{"compound": "tetragonal NbFeCuGa", "space_group": "P4mm", "method": "ML-r²SCAN", "plasma energy [eV]": 3.8}
{"compound": "orthorhombic SrTa3Ga2AgPt16", "space_group": "Cmmm", "method": "ML-r²SCAN", "plasma energy [eV]": 2.7}
{"compound": "monoclinic Ge6TbO5", "space_group": "C2/m", "method": "ML-r²SCAN", "r2SCAN plasma frequency [eV]": 2.2}
{"compound": "Ca3Zn8Al3", "space_group": "P1", "method": "ML-r²SCAN", "plasma energy [eV]": 4.1}
{"compound": "tetragonal SmSr4As2", "space_group": "P42/mnm", "method": "ML-r²SCAN", "plasma energy [eV]": 1.4}
{"compound": "WRhIr2", "space_group": "Amm2", "method": "ML-r²SCAN", "plasma energy [eV]": 4.5}
{"compound": "hexagonal La4MnIn3NiPt4", "space_group": "P-6m2", "method": "ML-r²SCAN", "plasma energy [eV]": 2.7}
{"compound": "Ag2Ge3PAu9", "space_group": "P63mc", "method": "ML-r²SCAN", "plasma energy [eV]": 3.4}
{"compound": "trigonal Co20Mo21IrPt21", "space_group": "P3m1", "method": "ML-r²SCAN", "plasma energy [eV]": 2.5}
{"compound": "TaTi7Tl2Se8S6", "space_group": "C2/m", "method": "ML-r²SCAN", "plasma energy [eV]": 1.8}
{"compound": "trigonal ordered Sr0.5Ca0.5SiNiRh", "space_group": "P3m1", "method": "ML-r²SCAN", "plasma energy [eV]": 4.9}
{"compound": "orthorhombic CsNiUS3", "space_group": "Cmcm", "method": "ML-r2SCAN+rVV10", "plasma energy [eV]": 1.1}
{"compound": "Hf3C2Sb", "space_group": "P63/mmc", "method": "ML-r²SCAN", "plasma energy [eV]": 5.1}
{"compound": "tetragonal Ti21Zn6Ga3Fe4", "space_group": "P42", "method": "ML-r²SCAN", "plasma energy [eV]": 1.5}
{"compound": "MgVRu2", "space_group": "P4/mmm", "method": "ML-r²SCAN", "plasma energy [eV]": 5.0}
{"compound": "K4Ba9Sr8In12", "space_group": "I222", "method": "ML-r²SCAN", "plasma energy [eV]": 1.2}